According to ML-DFT (r2SCAN), Li2CoSiO4 [Pmn21] has an electronic contribution to the dielectric constant of 3.09. According to ML-DFT (r2SCAN), HfSnS6 [Pm, No. 6] has a r2SCAN electronic dielectric constant of 7.52. According to ML-DFT (r2SCAN), Fr2Rb4TiSi2F18 [P-1, No. 2] has a bulk modulus B0 of 21.3 GPa. According to ML-r²SCAN+rVV10, Sr(001) on top of C-terminated MoC(0001) (remark: this method failed a lab check) has a W_sep of 3.11 J/m². At the ML-DFT (r2SCAN) level, Ba6SrZr(BO3)6 [R-3, No. 148] shows a static dielectric constant ε0 of 12.4. According to ML-DFT (r2SCAN), a (10-11)-oriented surface of CuGa3O6 [P-31m, No. 162] has a surface energy of 1.33 J/m². According to ML-r²SCAN+rVV10, the (10-12) surface of SnVSe2 [P63/mmc] has a surface energy of 0.67 J/m². According to ML-DFT (r2SCAN), the (110) surface of Sr2SeO5 [I4mm] has a surface energy of 0.54 J/m².